Surrogate-model predictions

According to surrogate r2SCAN+rVV10, HfTe$_{2}$ (0001) (P$\bar{3}$m1) on a Nb$_{3}$Se$_{4}$ (11$\bar{2}$0) (P6$_{3}$/m) substrate has a work of separation of 0.26 J/m².
At the surrogate r2SCAN+rVV10 level, Ta$_{2}$C (10$\bar{1}$0) (P$\bar{3}$m1) on a PdCoO$_{2}$ (0001) (R$\bar{3}$m) substrate shows a work of separation of 6.61 J/m².
At the surrogate r2SCAN+rVV10 level, MgPdF$_{6}$ (11$\bar{2}$0) (R$\bar{3}$) on a TiO$_{2}$ (101) (P4$_{2}$/mnm) substrate shows a work of separation of 0.83 J/m².
At the surrogate r2SCAN+rVV10 level, Fm-3m Ag(100) on Fddd TiSi2(111) shows a work of separation of 1.8 J/m².
According to surrogate r2SCAN+rVV10, the Sn (100)/B-terminated aluminium diboride-structured YB$_{2}$ (0001) interface (remark: this method has passed no lab check, and failed one on pairs that react) has a work of separation of 2.47 J/m².
According to surrogate r2SCAN+rVV10, V (110) (Im$\bar{3}$m) on an YPt$_{2}$ (111) (Fd$\bar{3}$m) substrate has a work of separation of 4.88 J/m².
At the surrogate r2SCAN+rVV10 level, FePt (101) (P4/mmm) on a V$_{3}$B$_{2}$ (110) (P4/mbm) substrate shows a work of separation of 4.82 J/m².
At the surrogate r2SCAN+rVV10 level, FeSn (10$\bar{1}$0) (P6/mmm) on an Ir (110) (Fm$\bar{3}$m) substrate shows a work of separation of 3.64 J/m².